However they are worded, all statements below give machine-learned estimates of the named method's results, not calculations or measurements. Some random noise has been added.

For In at a site normally held by Ge at the interface between ZrSi and Ge(111) (remark: an idealized interface), we find the surrogate r²SCAN bulk-to-interface transfer energy (dopant energy at the best interface site minus that in the semiconductor) to be about -1.1 eV.
Next is an extra Al atom between lattice sites at the interface of SiGe(100) with an overlayer of Mo$_{2}$C (ζ-Fe2N type) (remark: an idealized interface), where surrogate r²SCAN puts the bulk-to-interface transfer energy (dopant energy at the best interface site minus that in the semiconductor) at -3.5 eV.
Q: What is the surrogate r²SCAN segregation energy per dopant atom for substitutional Sn on the Si site at the interface that SiGe(100) forms with a-Nb$_{0.9}$Ti$_{0.1}$O$_{2.45}$ (remark: an idealized interface; a learned potential made the glass)? A: -0.30 eV.
The surrogate r²SCAN data give the impurity-modified work of separation for the Pd(111)/MoO$_{2}$($\bar{1}$01) junction incorporating Cl at 12.3 atoms per nm² (remark: not checked against measurements) as 1.00 J m⁻².
For the work of separation (relaxed separated slabs minus the joined interface, per unit area, with the impurity on its preferred side) of the NiAl(110)/YF$_{3}$(010) interface with C at an areal density of 3.6 nm^-2 (remark: not checked against measurements), surrogate r²SCAN yields 0.48 J m⁻².
Entry for the Ba_B-Ti_i associate in h-BN (P63/mmc): surrogate HSE complex binding energy for neutral defects (positive means attraction) = 6.50 eV.
Surrogate r2SCAN+rVV10 | the Cd(0001)/YF$_{3}$(010) stack with Mg at 0.82 monolayer coverage between the layers (remark: this method failed a lab check: a work of adhesion's change between two substrates) | relaxed separation work (lower of the values for leaving the impurity on the film or on the substrate) | about 0.5 J m⁻²
We consider a single Li interstitial at the boundary between Si(100) and a film of ScRh$_{3}$ (remark: an idealized interface), for which the surrogate r²SCAN solute segregation energy (energy with the dopant at its preferred interface site less that with it in the semiconductor) is -1.0 eV.
Within the surrogate r2SCAN+rVV10 approximation, the relaxed adhesion energy (work per area to split the interface, minimized over which surface keeps the impurity) for Re(0001)/baddeleyite-type ZrO$_{2}$($\bar{1}$11) with H at 0.58 monolayer coverage between film and substrate (remark: this method failed a lab check: a work of adhesion's change between two substrates) takes the value 1.0 J m⁻².
If surrogate HSE is used for a H interstitial next to a substitutional vanadium impurity at the Ge site in zinc blende SiGe (modeled as an ordered alloy), the resulting binding energy Eb (neutral defects, isolated defects minus complex) is 1.9 eV.
The surrogate r²SCAN functional places the segregation energy (minimum dopant energy over interface sites minus its energy within the semiconductor) for an interstitial C atom at the GdSi (FeB type)/Si(110) interface (remark: an idealized interface) at about -3.4 eV.
For the binding energy E_b (neutral pair from neutral constituents, isolated defects minus complex) of a nearest-neighbor As_O–Ba_Hf pair in monoclinic hafnium oxide (P21/c, no. 14), surrogate HSE yields 3.14 eV.
The surrogate r²SCAN value of the bulk-to-interface transfer energy (dopant energy at the best interface site minus that in the semiconductor) for Ge substituting for Si at the interface that Si(100) forms with Ti$_{3}$Cu$_{4}$ (remark: an idealized interface) is 0.03 eV.
For the complex formed when the W interstitial joins the S4V complex in diamond cubic Si (Fd-3m), surrogate HSE gives the trap binding energy (last interstitial only, all species neutral, positive if trapped) as about 0.55 eV.
For the interface segregation energy for a substitutional Te atom at the Si(110) face beneath a layer of ScGe (CrB type) (remark: an idealized interface), the surrogate r²SCAN value is -2.1 eV.
